Estimated by a model fitted to DFT

| crystal | symmetry | case | theory | remark | result |
|---|---|---|---|---|---|
| monoclinic HfO2 | P21/c | nearest-neighbor pair of an extra, interstitial Na atom and a Fe interstitial | estimated HSE06 | shallow levels aren't counted | E(+5/+4) − E_VBM 0.62 eV |
| wurtzite GaN | P63mc | first-neighbour pair formed by Na occupying one Ga site and P occupying one N site | estimated HSE06 | shallow levels aren't counted | +2/0 level, VBM-referenced 0.93 eV |
| 3C-SiC | - | nearest-neighbor pair of Re on the Si site and a B_C substitution | ML-predicted HSE06 | shallow levels aren't counted | E(+1/0) − E_VBM 1.68 eV |
| wurtzite AlN | P63mc | 1NN complex of W substituting for Al with one Mo atom in place of a host Al atom | ML-estimated HSE06 | shallow levels aren't counted | thermodynamic charge transition level (0/-1) from the valence band 4.47 eV |